Estimates from a network trained on simulations for materials that may not exist (not simulated directly).

compound & symmetry & system & functional & remark & result \\
\hline
film of Pt$_2$Si on 6H-SiC (000$\bar{1}$) & - & - & ML-r2SCAN with HSE06 band edges & this method failed a lab check & barrier height Φ$_{Bn}$ 0.95 eV \\
Pm-3m TlBr(100) on P63/mmc BN(0001) & - & - & ML-r2SCAN+rVV10 with HSE06 band edges & - & valence band offset (TlBr relative to BN) 1.79 eV \\
trigonal Y$_2$S(01$\bar{1}$2) slab & P$\bar{3}$m1, No. 164 & - & ML-r2SCAN+rVV10 & - & surface energy per unit area 0.97 J/m^2 \\
interface between NiAl (110) and AlN (11$\bar{2}$0) (wurtzite type) & - & - & ML-r2SCAN+rVV10 with HSE06 band edges & - & barrier height Φ$_{Bn}$ 2.95 eV \\
full-Heusler Li$_2$TlBi & - & - & ML-r2SCAN & - & average electron effective mass 0.148 m_e \\
film of Au$_5$Sn on CdS (10$\bar{1}$0) & - & - & ML-r2SCAN & - & γ$_{int}$ 0.31 J/m^2 \\
NiTe22Pd10 & P63/mmc & - & ML-r2SCAN & - & room-temperature resistivity 67 μΩ·cm \\
NaNbO3/SrHfO3 on NaNbO3(001) & - & - & an ML model of a dielectric-dependent hybrid+SOC & this method failed a lab check & valence band offset (NaNbO$_3$ relative to SrHfO$_3$) 0.17 eV \\
In5Mn6Sb & Immm & - & ML-r2SCAN & - & estimated bandgap 0.00 eV \\
AlGaN (Al content 87.5%)/InGaN (In content 12.5%), (0001) orientation, at the in-plane lattice constant of ZnO & - & - & ML-HSE06+SOC & this method failed a lab check & conduction band offset (In$_{0.125}$Ga$_{0.875}$N relative to Al$_{0.875}$Ga$_{0.125}$N) -1.37 eV \\
tetragonal Sr$_2$NiPd$_3$Ga$_4$ & P$\bar{4}$m2, No. 115 & - & ML-r2SCAN & - & estimated bandgap 0.00 eV \\
amorphous (Al$_{0.73}$La$_{0.17}$B$_{0.1}$)$_2$O$_3$ & - & - & ML-r2SCAN & a learned potential made the glass & static relative permittivity 10.9 \\
bilayer of VSe$_2$Br$_2$ & - & - & ML-r2SCAN+rVV10 & this method failed a lab check & reversible work of separation per unit interface area 0.229 J/m^2 \\
amorphous Al78Mg15La7 oxynitride with 40% N & - & - & ML-r2SCAN & a learned potential made the glass & formation energy E$_f$ -2.32 eV/atom \\
Ga2AsP & P-4m2 & Mg on Ga's site & ML-HSE06 & further charges may be stable & (0/−) acceptor level above the valence band 0.03 eV \\
monoclinic Zr$_2$O$_3$(CO$_3$) & P2$_1$/c, No. 14 & - & ML-r2SCAN & - & average LTC at 300 K excluding isotope scattering, from r2SCAN Boltzmann transport calculations 4.1 W/m·K \\
tetragonal Fr$_3$Ni$_2$F$_7$ & I4/mmm, No. 139 & - & ML-r2SCAN+U & - & m$_h$ 12.2 m_e \\
amorphous Mg56Si44 oxynitride with 5% N & - & - & ML-r2SCAN+rVV10 & a learned potential made the glass & density ρ 2.84 g/cm3 \\
cubic La (100)/CuAlS$_2$ (101) interface & - & - & ML-r2SCAN+rVV10 with HSE06 band edges & this method failed a lab check & barrier height Φ$_{Bn}$ 1.02 eV \\
TaW on amorphous SiO2 & - & - & ML-r2SCAN & a learned potential made the glass & unrelaxed W$_{sep}$ 2.35 J/m^2 \\
Rb2PdCl6 & Fm-3m & (110) surface & ML-r2SCAN+rVV10 & - & surface energy per unit area 0.23 J/m^2 \\
hexagonal Ga$_3$AlSe$_4$ & P6$_3$mc, No. 186 & - & ML-r2SCAN & - & average LTC at 300 K excluding isotope scattering, from r2SCAN Boltzmann transport calculations 17.1 W/m·K \\
W(110) on SiC(110) (zinc blende structure) & - & - & ML-r2SCAN+rVV10 & this method failed a lab check & interfacial cleavage energy 4.24 J/m^2 \\
film of Nb$_3$Ga on Si (001), with interfacial Pt & - & - & ML-r2SCAN & - & γ$_{int}$ -0.02 J/m^2 \\